These calculated values have been blurred a little, so none is exact

approximate HSE06 run on monoclinic HfO2 in P21/c, Ca on Hf's site next to W on Hf's site (remark: the host may rearrange around Ca_Hf–W_Hf(+3); the host may rearrange around Ca_Hf(0)) finished: E_bind for Fermi level at the host's own trapped hole's level (positive if bound) = 0.69 eV
approximate HSE06 run on wurtzite GaN in P63mc, In on Ga's site next to interstitial Li finished: E_bind for Fermi energy at the valence band edge (positive if bound) = -0.25 eV
approximate HSE06 run on Si in Fd-3m, Pt migration by the interstitial mechanism, diamond-cubic, charge 0 finished: migration barrier for 3D percolation = 0.32 eV
approximate r2SCAN run on θ-aluminium oxide, Br_i diffusion, q = +1 finished: migration barrier Em in the [0 1 0] direction = 0.29 eV
approximate HSE06 run on 4H-SiC in P63mc, Sc on Si's site next to a vacancy of Si (remark: Sc_Si–v_Si(-2) can rearrange into a lower defect; Sc_Si–v_Si(-3) can rearrange into a lower defect; Sc_Si–v_Si can rearrange into a lower defect) finished: (2-/3-) defect level above the top of the valence band = 2.29 eV